Machine-learning estimates, not calculations

Within ML-predicted HSE06, the Fe interstitial [0] in ZnTe (zinc-blende) is found to have a migration energy of 0.53 eV.